# Machine-learning estimates for real and hypothetical materials (not calculations)

Calculations on In₃Ca₄NaN₆ in Im-3m, no. 229 with ML-r2SCAN shifted to the HSE06 gap yield an α_dir(589 nm) of 4.9 per μm.